VIr (P4/mmm) was studied in ML-PBEsol + SOC, where its resistivity at 300 K equals 16.4 μΩ cm.
PrHf₂ (Imma) was studied in ML-PBEsol, where its resistivity at 300 K equals 85 μΩ cm.